ML estimates for known or invented materials (not first-principles results):

- Cu2Np3Ge4 in #12: ML-r2SCAN meta-GGA interband contribution to ε_2 at 1 eV 25.0
- Nb3Sn5S12F in #176: ML-r2SCAN meta-GGA mean atomic volume 23.9 Å³ per atom
- Y6GeTe2S3 in #12: ML-r2SCAN meta-GGA interband contribution to ε_2 at 1 eV 10.8
- CaBaAl4 in F-43m: ML-r2SCAN meta-GGA speed of sound (transverse waves) 3.30 km/s